Output of a DFT surrogate for real and hypothetical materials (not simulated directly):

According to ML-r²SCAN, a neutral missing N atom (VN) in tetragonal NaAcC₂N₄ (space group I422, tetragonal) (under nitrogen-rich conditions) has a formation enthalpy of 3.23 eV.
At the ML-r²SCAN+rVV10 level, a neutral missing Se atom (VSe) in hexagonal magnesium selenide (space group P6₃mc, hexagonal) (under selenium-rich conditions) shows a formation enthalpy of 4.57 eV.